Pd4Ga3Sb3 (space group P3m1) / ML-r²SCAN / bare plasma frequency ωpl 4.97 eV
La2Ni9Si (space group Cmmm) / ML-r²SCAN / bare plasma frequency ωpl 2.87 eV
Eu2Pt2In (space group C2/c) / ML-r²SCAN / bare plasma frequency ωpl 2.31 eV
Ca3AlN (space group Pm-3m) / ML-r²SCAN / bare plasma frequency ωpl 3.43 eV
SrPd2B2 (space group I4/mmm) / ML-r²SCAN / bare plasma frequency ωpl 4.35 eV
Sr2PtAs3 (space group Fmmm) / ML-r2SCAN+rVV10 / bare plasma frequency ωpl 3.02 eV
SmCoSi2 (space group Cmcm) / ML-r²SCAN / bare plasma frequency ωpl 4.43 eV
Ba2In8Co9Cu18 (space group I4/mcm) / ML-r²SCAN / r2SCAN plasma frequency 2.72 eV
Ca2La5 (space group C2/m) / ML-r²SCAN / bare plasma frequency ωpl 1.87 eV
Cr2As (space group P-62m) / ML-r²SCAN / bare plasma frequency ωpl 2.33 eV
La5Pt6In (space group Immm) / ML-r²SCAN / bare plasma frequency ωpl 3.58 eV
Pr2Rh2Cu (space group C2/c) / ML-r²SCAN / bare plasma frequency ωpl 2.87 eV
Zn2Co2CuRh2 (space group Cm) / ML-r²SCAN / bare plasma frequency ωpl 4.74 eV
Ca3YAl2ZnMo3Au (space group P4/nmm) / ML-r²SCAN / bare plasma frequency ωpl 3.07 eV
CaCo6As4 (space group P-1) / ML-r²SCAN / bare plasma frequency ωpl 1.61 eV
U6AlRu2C6 (space group I41/amd) / ML-r²SCAN / bare plasma frequency ωpl 1.52 eV
WPdPt (space group Imm2) / ML-r²SCAN / bare plasma frequency ωpl 6.04 eV
YCoCu3Pd2Rh2 (space group P4mm) / ML-r²SCAN / bare plasma frequency ωpl 3.78 eV
ordered ZnIn0.75Al0.25 (space group P4/mmm) / ML-r²SCAN / bare plasma frequency ωpl 9.54 eV
Ti2Fe7B4 (space group P6/mmm) / ML-r²SCAN / bare plasma frequency ωpl 2.98 eV
Ba6Sr8Ir (space group R-3) / ML-r²SCAN / bare plasma frequency ωpl 1.32 eV
V2Zn2FeSnRu2 (space group C2) / ML-r²SCAN / bare plasma frequency ωpl 1.78 eV
Y2Mg2ZnCrCoPt2 (space group P4mm) / ML-r²SCAN / bare plasma frequency ωpl 3.03 eV
Nd3LaAu4 (space group P-3m1) / ML-r²SCAN / bare plasma frequency ωpl 3.47 eV
ScRhSi2 (space group Pnma) / ML-r²SCAN / bare plasma frequency ωpl 2.10 eV
CaMn2Al3Co5Pd7 (space group Cmcm) / ML-r²SCAN / bare plasma frequency ωpl 3.69 eV
ScBa3Ag4 (space group I4/mmm) / ML-r²SCAN / bare plasma frequency ωpl 3.77 eV
SrCa2Pd8Ni (space group R-3m) / ML-r²SCAN / bare plasma frequency ωpl 2.82 eV
Ti2Pd9Cu (space group P4/mmm) / ML-r²SCAN / bare plasma frequency ωpl 3.63 eV
Gd2PI2 (space group P-3m1) / ML-r2SCAN+rVV10 / bare plasma frequency ωpl 2.40 eV
Sc5Mn5Sn6 (space group P3121) / ML-r²SCAN / bare plasma frequency ωpl 1.36 eV
MgFeRuSi (space group F-43m) / ML-r²SCAN / bare plasma frequency ωpl 3.95 eV